Machine-learning estimates for real and hypothetical materials

Q: What does ML-DFT-r2SCAN give for SnRh4YMg2 (space group No. 123)?
A: The elastic modulus c12 is 89 GPa.

Q: What does ML-DFT-r2SCAN give for Sn2InMg9 (space group No. 123)?
A: The elastic modulus c12 is 28 GPa.

Q: What does ML-DFT-r2SCAN give for Sr3Ca3Fe6SiBPd12 (space group No. 156)?
A: The elastic modulus c12 is 67 GPa.

Q: What does ML-DFT-r2SCAN give for Mg7Si8O24 (space group No. 12)?
A: The elastic modulus c12 is 61 GPa.